| crystal | symmetry | case | method | remark | result |
|---|---|---|---|---|---|
| ordered Ba0.25Sr1.75Ni2Ir | Immm | - | ML-DFT-r2SCAN | - | predicted band gap 0.00 eV |
| Lu2Si2O7(010) (C2/m)/GeO2(100) (P42/mnm) heterojunction, coincidence cell 2 | - | - | ML-r2SCAN+rVV10 with HSE06 band edges | - | hole barrier from Lu2Si2O7 into GeO2 2.49 eV |
| PrSF(001) (P4/nmm)/B6As(10-11) (R-3m) heterojunction | - | - | ML-r2SCAN+rVV10 with HSE06 band edges | 4f levels left out | hole barrier from PrSF into B6As -0.64 eV |
| Sr3ZnPu2N6 | C2/m | - | ML-DFT-r2SCAN | - | m_e* 4.1 m_e |
| K4Ba3In2P4Pd6 | R3m | - | ML-DFT-r2SCAN | - | shear modulus 14.3 GPa |
| crystalline Pd3Ir/a-HfSiO4 gate stack, with 4.5 O/nm² at the interface | - | - | ML-DFT-r2SCAN | a learned potential made the glass | unrelaxed interfacial separation energy per unit area 1.11 J/m2 |
| Cd3(BO3)2 | P-1 | - | ML-r2SCAN+U and HSE06 | - | ε_s 9.8 |
| CsBe2GaTe4 | Pnma | temperature: 300 | ML-r2SCAN+rVV10 | - | directionally averaged lattice thermal conductivity κ_l at 300 K for a monoisotopic composition (Peierls–Boltzmann equation, r2SCAN) 1.16 W m⁻¹ K⁻¹ |
| KCa18Ag3Hg2Pt15 | P3m1 | - | ML-DFT (LDA) | - | shear modulus 27.6 GPa |
| bismuth vanadate | I41/amd | oxygen self-interstitial | ML-DFT-HSE06 | further charges may be stable | (0/+) charge transition level above the VBM 0.73 eV |
| Co2Ni3Pd | R-3m | - | ML-DFT-r2SCAN | - | plasma energy ħω_p 6.19 eV |
| KSc5S8 | C2/m | - | ML-r2SCANh | without LO-TO splitting | highest optical phonon frequency at Γ 386 cm-1 |
| Li2Y7CoPb5Cl24 | R-3 | (02-21) surface plane | ML-DFT-r2SCAN | - | IP 4.58 eV |
| amorphous Al54Ge41Sc5 oxide | - | - | ML-DFT-HSE06 | a learned potential made the glass | predicted band gap including tail states 4.87 eV |
| Y3Bi12IrO24 | R-3 | - | ML-DFT-HSE06 | - | predicted band gap 2.54 eV |
| amorphous Cu77La23 | - | - | ML-DFT-r2SCAN | a learned potential made the glass; the modulus is about 15% above a fully relaxed glass's | E 54 GPa |
| Sr3Ga2O6 | I4/mmm | Ba on Sr's site | ML-DD-RSH-CAM | further charges may be stable | (0/+) charge transition level above the VBM 1.11 eV |
| Mn6Co2Se9O3 | P6322 | - | ML-DFT-r2SCAN | - | heat of formation -0.90 eV/atom |
| Sn4SeS3 | R3 | interstitial Rh, in the growth that favours it most | ML-r2SCAN with HSE06 band edges | further charges may be stable | defect formation energy E^f for a mid-gap Fermi level 1.85 eV |
| RbSe | I4/mcm | - | ML-r2SCAN+rVV10 | - | bulk elastic modulus 17.6 GPa |
| indium phosphide | P63mc | indium-site zinc, defect formation energy minimized over growth conditions | ML-r2SCAN+rVV10 with HSE06 band edges | further charges may be stable | defect formation energy E^f for a mid-gap Fermi level 0.21 eV |
| WIr on CdZnTe2(110) | - | - | ML-DFT-r2SCAN | - | interfacial energy σ 1.55 J/m2 |
| barium tungstate | P6 | neutral oxygen vacancy, O-rich growth conditions | ML-DFT-r2SCAN | - | energy of formation 5.20 eV |
| NbIr(100) (P4/mmm)/ScAl3N4(010) (Cm) [wurtzite (11-20)] interface | - | - | ML-r2SCAN+rVV10 | this method failed a lab check | W_sep 2.81 J/m2 |